# Output of a DFT surrogate for possibly hypothetical materials

With ML-HSE06 hybrid DFT, we obtain for Ba<sub>2</sub>TiSiP<sub>4</sub> (space group I-42d) an estimated band gap of 1.17 eV.